Predictions of a model fitted to DFT for materials that may not exist.

Co$_5$Sc$_6$Ru$_6$ (space group P-31m, no. 162) by ML-r2SCAN → bulk modulus 157 GPa
Cu$_4$Te$_2$Br$_9$Cl$_3$ (space group P6$_3$cm, no. 185) by ML-r2SCAN+rVV10 → bulk modulus 17.0 GPa
Ta$_3$Zn$_8$Cr$_9$C$_4$ (space group P6$_3$mc, no. 186) by ML-r2SCAN → bulk modulus 149 GPa
Pt$_{13}$Sn$_9$ (space group P3$_1$21, no. 152) by ML-r2SCAN → bulk modulus 153 GPa
Ga$_2$HfO$_5$ (space group Cmcm, no. 63) by ML-r2SCAN → bulk modulus 184 GPa
ordered Rb$_{0.5}$Na$_{0.5}$Sn (space group P1, no. 1) by ML-r2SCAN+rVV10 → bulk modulus 14.2 GPa
Ba6AlAg (space group R-3) by ML-r2SCAN → bulk modulus 11.7 GPa
RuBe2 (space group P-62m) by ML-r2SCAN → bulk modulus 206 GPa
Hf$_3$GeO$_8$ (space group P-42m, no. 111) by ML-PBEsol → bulk modulus 220 GPa
GdBi2O4Cl (space group P4/mmm) by ML-r2SCAN+rVV10 → bulk modulus 81 GPa
Ba$_8$PtP$_2$ (space group C2/m, no. 12) by ML-r2SCAN → bulk modulus 11.6 GPa
Sc$_3$Nb$_2$Ga$_{16}$Co$_9$Ag$_6$ (space group Amm2, no. 38) by ML-r2SCAN → bulk modulus 121 GPa